Task: estimate the ML-r2SCAN result for HfIrPdGa (F-43m).
Answer: shear modulus of elasticity 26.6 GPa